Machine-learning estimates, not calculations

compound  method  remark  work of separation [J/m²]
I4/mcm Ta2B(001) on Fm-3m LiBr(100)  ML-r2SCAN+rVV10  this method failed a lab check: work of separation  0.45
BP(110) on a MoSe2(0001) substrate  ML-r2SCAN+rVV10  -  0.31
MoSi2(101) on a NaScO2(0001) substrate  ML-r2SCAN+rVV10  this method failed a lab check: work of separation  0.68
ZrRh3(100) on a ZrW2(111) substrate  ML-r2SCAN+rVV10  -  5.84
Na(100) on a MnS(100) substrate  ML-r2SCAN+rVV10  this method failed a lab check: work of separation  0.63
Sc3InN(100) on a RbCaF3(100) substrate  ML-r2SCAN+rVV10  this method failed a lab check: work of separation  1.3
P63/m Nb3S4(11-20) on P-3m1 SiTe2(0001)  ML-r2SCAN+rVV10  -  0.57
Fm-3m Pt(110) on Cmcm YGe3(010)  ML-r2SCAN+rVV10  -  5.12
Hf(0001) on a ZnSnF6(01-12) substrate  ML-r2SCAN+rVV10  this method failed a lab check: work of separation  4.02
CoSi2(111) on a cubic GaN(110) substrate  ML-r2SCAN+rVV10  this method failed a lab check: work of separation  2.64
Rb2S(111) on a La2O2Se(0001) substrate  ML-r2SCAN+rVV10  -  0.24
Yb(111) on an AgCl(100) substrate  ML-r2SCAN+rVV10  this method failed a lab check: work of separation  1.64